Surrogate-model predictions

formula & space group & system & theory & migration barrier [eV] \\
\hline
GaP & - & diffusion of interstitial barium, charge state +2 & ML-hybrid DFT (HSE06) & 1.42 \\
cubic ZnS & F-43m & diffusion of interstitial cobalt, zinc-blende, charge state +2 & estimated DFT (r2SCAN) & 0.5 \\
cubic SiC & F-43m & diffusion of interstitial nitrogen, 3C, charge state +3 & ML-hybrid DFT (HSE06) & 2.56 \\
ZrO2 & P42/nmc & He migration by the interstitial mechanism, tetragonal, charge 0 & ML-estimated DFT (r2SCAN) & 1.06 \\
SnO & P4/nmm & N migration by the interstitial mechanism, tetragonal, charge -3 & ML-predicted DFT (r2SCAN) & 1.32 \\
orthorhombic HfO2 & Pca21 & diffusion of interstitial indium, polar orthorhombic, charge state +1 & surrogate DFT (r2SCAN) & 1.62 \\
ZnO & - & diffusion of interstitial iron, charge state +3 & surrogate DFT (r2SCAN) & 0.86 \\